All results below come from a machine-learned surrogate that estimates what the named method would give; none is a calculation or measurement. Some random noise has been added.

The estimated HSE06 hybrid DFT data give the binding energy (positive if they attract) (between neutral defects) for a pair made of germanium-site lithium and germanium-site barium in zinc-blende SiGe (ordered alloy) as 1.8 eV.
Method: estimated r2SCAN meta-GGA; property: interface segregation energy (lowest-energy interface site minus semiconductor bulk site); structure: a single H interstitial at the interface that Ge(001) forms with Ca (remark: an idealized interface); value: -1.2 eV.
For a system consisting of the Ni(111)/ZrO₂(001) (baddeleyite structure) boundary decorated with H at a coverage of 0.40 ML (remark: this method failed a lab check: a work of adhesion's change between two substrates), the estimated r²SCAN+rVV10 relaxed separation work (lower of the values for leaving the impurity on the film or on the substrate) is 1.0 J/m2.
The estimated r2SCAN meta-GGA number for the dopant segregation energy (best interface site relative to the semiconductor interior, negative if the interface is preferred) of C on the Si sublattice at the buried interface of a-SiO₁.₂₂N₀.₅₂-covered Si(001) (remark: an idealized interface; a learned potential made the glass) is about -0.94 eV.
For reference, the estimated r2SCAN meta-GGA dopant segregation energy (positive if the dopant prefers the semiconductor interior to every interface site) for Te on a host lattice site placed at the Zr-on-Si(111) interface (remark: an idealized interface) is -1.58 eV.
The predicted interstitial-to-cluster binding energy for the complex formed when a single Zn interstitial joins a vacancy whose nearest neighbours include two As in diamond cubic Si (remark: all defects neutral), using estimated HSE06 hybrid DFT, is 5.04 eV.
The estimated HSE06 hybrid DFT functional places the association energy for neutral pair from neutral constituents (positive means attraction) for a $\mathrm{Na_{i}}$-$\mathrm{Si_{O}}$ pair in θ-Al$_2$O$_3$ (C2/m) at 2.1 eV.
The estimated r2SCAN meta-GGA segregation energy (final minus initial energy as the dopant leaves the semiconductor interior for the best interface site) for a single Zn atom replacing Si at the buried interface of PtSn₂-covered Si(001) (remark: an idealized interface) is about -2.6 eV.
Note on a film of Ru(0001) on Hf-terminated HfB₂(0001) (aluminium diboride structure) with 5.0e14 atoms/cm² of O at the interface (remark: this method has passed no lab check, and failed one on pairs that react): interfacial work of separation with estimated r²SCAN+rVV10 is about 2.8 J/m2.
With the estimated r2SCAN meta-GGA functional, the relaxed interfacial work of separation for the Ni(111)/Hf-terminated SrHfO₃(101) (orthorhombic perovskite structure) interface after the addition of Cl at 0.21 monolayer coverage (remark: not checked against measurements) works out to 0.2 J/m2.
For Nb(110) on BaF₂(110) (fluorite structure) with 9.7 atoms/nm² of B where the two meet (remark: this method failed a lab check: a work of adhesion's change between two substrates), the relaxed work of separation (cost per unit area of detaching the film, with the impurity on the more favourable face) expected from estimated r²SCAN+rVV10 is 0.7 J/m2.
Using estimated r2SCAN meta-GGA, we find that the segregation energy per atom (most stable interface position minus a position inside the semiconductor) for In at a site normally held by Si at the plane of contact between Mo₈P₅ and Si(111) (remark: an idealized interface) is about -1.6 eV.
Density functional theory with estimated r²SCAN+rVV10 puts the relaxed work of separation (cost per unit area of detaching the film, with the impurity on the more favourable face) for Tl(0001)/MgF₂(101) (rutile structure) with F at a coverage of 1 ML between film and substrate (remark: this method failed a lab check: a work of adhesion's change between two substrates) at about 0.6 J/m2.
We consider bismuth at the silicon position complexed with niobium at an interstitial site in zinc-blende SiGe (alloy with ordered site occupancy), for which the estimated HSE06 hybrid DFT pair binding energy (energy released on pairing) for neutral pair from neutral constituents is about -0.34 eV.
[estimated r2SCAN meta-GGA] The segregation energy (dopant energy at the best interface site minus that inside the semiconductor) for the Pt₂Si (ThH2 type)/SiGe(110) heterointerface hosting an interstitial S atom (remark: an idealized interface) is -1.1 eV.
If estimated HSE06 hybrid DFT is used for interstitial F next to interstitial N in zinc-blende SiGe (F-43m, an ordered alloy), the resulting E_b (energy released on pairing) for neutral defects is about 1.5 eV.
For a system consisting of the Sn(100)/TiSi(210) (FeB structure) stack with H at a coverage of 1.12 ML between the layers (remark: this method has passed no lab check, and failed one on pairs that react), the estimated r²SCAN+rVV10 relaxed work of adhesion is about 0.7 J/m2.
Entry for Sb(0001) on TiSi₂(111) (C54 structure) with 2.14 ML of S trapped beneath the film (remark: this method has passed no lab check, and failed one on pairs that react): estimated r²SCAN+rVV10 relaxed separation energy per unit area = 0.31 J/m2.
